Read every value below as a machine-learned estimate of what the stated method would give, not as a calculation or measurement. Some random noise has been added.

With the ML-estimated HSE06 functional, the trapping energy (energy released when the neutral cluster binds one more neutral interstitial) for interstitial Zr attached to a single Se3V defect in Si works out to 1.98 eV.
At the ML-estimated HSE06 level, the capture energy (drop in energy on adding one neutral interstitial to the neutral cluster) for an interstitial Hf atom attached to a cluster of three As substituted next to a vacancy in germanium is 2.56 eV.
For an extra Fe atom between lattice sites trapped by a vacancy decorated with two Te on adjacent substitutional sites in Si (Fd-3m) (remark: all defects neutral), ML-estimated HSE06 gives the incremental interstitial binding energy as 1.9 eV.
Method: ML-estimated HSE06; property: neutral complex binding energy; structure: the first-neighbour pair formed by the Fe interstitial and substitutional As on the Ge site in Ge; value: 0.7 eV.
Note on interstitial Pd immediately neighbouring the Ag-on-Si substitution in SiGe, ordered as zinc blende (the real alloy is random): association energy (energy released on pairing, with all species neutral) with ML-estimated HSE06 is about 1.3 eV.
For a system consisting of an interstitial Cu atom attached to a single Zn3V defect in silicon (remark: all defects neutral), the ML-estimated HSE06 binding energy of the added interstitial is about 2.2 eV.
Entry for the Ga3V cluster in Ge (Fd-3m) after capturing one Zn atom in an interstitial position (remark: all defects neutral): ML-estimated HSE06 interstitial-to-cluster binding energy = about 3.5 eV.
The incremental interstitial binding energy obtained with ML-estimated HSE06 for an extra Al atom between lattice sites attached to the BeV complex in Si (remark: all defects neutral) is 5.2 eV.
In ML-estimated HSE06, the interstitial detachment energy (cost of moving the added interstitial far from the cluster, all species neutral) associated with W at an interstitial site held at a vacant site bordered by four As in substitutional positions in germanium is about 1.9 eV.
We consider a cluster of three Si substituted next to a vacancy in germanium, for which the ML-estimated HSE06 cluster binding energy (isolated neutral vacancy and dopants minus the neutral cluster) is about 0.26 eV.
Question: For Cl at an interstitial site next to Pd occupying one Ge site in germanium, what is the neutral complex binding energy in ML-estimated HSE06? Answer: 0.8 eV.
The ML-estimated HSE06 functional places the defect-pair binding energy (all species neutral, positive for attraction) for a complex of substitutional vanadium on the Si site and a single Cu atom replacing Ge at nearest-neighbour separation in SiGe, ordered as zinc blende (the real alloy is random) at 1.4 eV.
Based on ML-estimated HSE06, the binding energy (neutral pair relative to its separate neutral parts, positive if bound) for an interstitial Pd atom adjacent to the Ga_Si substitutional defect in SiGe, ordered as zinc blende (the real alloy is random) is estimated at about 1.4 eV.
Here the neutral-pair binding energy (positive when the pair is more stable than its separate neutral parts) for the Br-on-Ge substitution adjacent to Na at an interstitial site in SiGe, ordered as zinc blende (the real alloy is random) is given by ML-estimated HSE06 as 1.35 eV.
Using ML-estimated HSE06, we find that the incremental interstitial binding energy for the defect in germanium made by adding an interstitial Ag atom to a single ZnV defect (remark: all defects neutral) is 3.3 eV.
The ML-estimated HSE06 result for the pair dissociation energy (energy needed to split the neutral pair into isolated neutral defects) of interstitial Hf in the first coordination shell of the As_Si substitutional defect in Si (Fd-3m) is 0.2 eV.
ML-estimated HSE06 predicts the neutral complex binding energy for SiGe, ordered as zinc blende (the real alloy is random) containing the Au-on-Ge substitution and an interstitial Ta atom as nearest neighbours to be 1.6 eV.
Within ML-estimated HSE06, the sequential binding energy (energy with which the preformed neutral cluster holds one further neutral interstitial) for an extra N atom between lattice sites added to a complex of one vacancy and three Se on adjoining lattice sites in Si (Fd-3m) comes to 1.57 eV.
